Machine-learning estimates, not calculations

estimated r²SCAN+rVV10 predicts that YIr2(110) [Fd-3m] deposited on TiSi2(021) [Cmcm] has a work of separation of 4.52 J/m2.
estimated r²SCAN+rVV10 predicts that R-3m PtTe(0001) on Pnma NiGe(101) has a work of separation of 1.43 J/m2.
estimated r²SCAN+rVV10 gives Si(110) [Fd-3m] deposited on BaMoO4(001) [I4_1/a] a work of separation of 1.04 J/m2.
estimated r²SCAN+rVV10 predicts that AlPO4(0001) [P3_121] deposited on GaS(0001) [P6_3/mmc] has a work of separation of 0.26 J/m2.
estimated r²SCAN+rVV10 gives the interface between Ca(001) and GeO2(100) (rutile structure) (remark: this method failed a lab check: a work of adhesion's change between two substrates) a work of separation of 2.42 J/m2.
estimated r²SCAN+rVV10 predicts that YB12(111) [Fm-3m] deposited on MgAl2Se4(0001) [R-3m] (remark: this method failed a lab check: work of separation) has a work of separation of 0.26 J/m2.
estimated r²SCAN+rVV10 gives Mn2Au(103) [I4/mmm] deposited on MoP(10-10) [P-6m2] a work of separation of 2.85 J/m2.
estimated r²SCAN+rVV10 gives Pt(111) [Fm-3m] deposited on SiO2(001) [P4_12_12] (remark: this method failed a lab check: work of separation) a work of separation of 1.64 J/m2.